Estimates for ideal, clean interfaces

I-42m Cu2CdGeTe4(110) on Fm-3m MnO(100) was studied in surrogate r2SCAN+rVV10, where its ideal work of separation equals 0.7 J/m^2.